- Tl<sub>2</sub>SCl<sub>6</sub> in #225: ML-r2SCAN+rVV10 (remark: without LO-TO splitting) highest optical phonon frequency at Γ 357 1/cm
- amorphous Hf63Ta37 oxide: ML-r2SCAN+rVV10 (remark: a learned potential made the glass) mass density ρ<sub>m</sub> 8.9 g/cc
- Ca<sub>2</sub>HgO<sub>3</sub> in #164, (10-12) surface plane: ML-r2SCAN+rVV10 ionization potential 4.6 eV
- KCeHI in P3m1: ML-HSE06 estimated bandgap 1.7 eV
- Ca<sub>3</sub>Ni<sub>7</sub>Ag<sub>2</sub> in #166: ML-r²SCAN incompressibility 102 GPa
- copper(001) deposited on indium tantalate (−111): ML-r2SCAN+rVV10 (remark: this method failed a lab check) work of separation 1.3 J/m2
- interface of Ca<sub>0.5</sub>Pb<sub>0.5</sub>SnO<sub>3</sub> with Ba<sub>0.5</sub>Sr<sub>0.5</sub>Sn<sub>0.75</sub>Ge<sub>0.25</sub>O<sub>3</sub> on a (001) SrTiO<sub>3</sub> substrate: an ML model of a dielectric-dependent hybrid + SOC (remark: this method failed a lab check) conduction band step from Ca<sub>0.5</sub>Pb<sub>0.5</sub>SnO<sub>3</sub> to Ba<sub>0.5</sub>Sr<sub>0.5</sub>Sn<sub>0.75</sub>Ge<sub>0.25</sub>O<sub>3</sub> -1.3 eV
- Mg<sub>14</sub>Ti<sub>7</sub>O<sub>12</sub>I<sub>9</sub> in #164: ML-PBEsol estimated bandgap 0.0 eV
- Tl<sub>4</sub>Pd<sub>2</sub>Br<sub>9</sub>Cl<sub>3</sub> in #166: ML-r2SCAN+rVV10 hole effective mass 1.7 mₑ
- interface of Sr<sub>0.5</sub>Ca<sub>0.5</sub>Zr<sub>0.5</sub>Ti<sub>0.5</sub>O<sub>3</sub> with potassium niobate on a (001) SrTiO<sub>3</sub> substrate: an ML model of a dielectric-dependent hybrid + SOC (remark: this method failed a lab check) conduction band step from Sr<sub>0.5</sub>Ca<sub>0.5</sub>Zr<sub>0.5</sub>Ti<sub>0.5</sub>O<sub>3</sub> to KNbO<sub>3</sub> -1.6 eV
- tetragonal titanium trialuminide (101)/zinc-blende zinc telluride (110) stack: ML-r2SCAN+rVV10 with HSE06 band edges (remark: this method failed a lab check) n-type SBH 0.9 eV
- Ba<sub>2</sub>GaMo<sub>2</sub>RhF<sub>15</sub> in #2: ML-PBEsol+U (remark: without LO-TO splitting) highest optical phonon frequency at Γ 603 1/cm
- Tl<sub>2</sub>RuTaO<sub>6</sub> in #225: ML-HSE06 estimated bandgap 0.2 eV
- Nb<sub>8</sub>O<sub>9</sub>S<sub>7</sub> in #1, (-121) surface plane: ML-BEEF-vdW, on RPBE's structures E<sub>ads</sub>(O) from BEEF-vdW -0.7 eV
- ML tin selenide on an osmium(10-10) electrode: ML-r2SCAN+rVV10 unrelaxed W<sub>sep</sub> 3.3 J/m2
- Mg<sub>5</sub>ZrGa in #123: ML-r²SCAN enthalpy of formation -0.1 eV atom⁻¹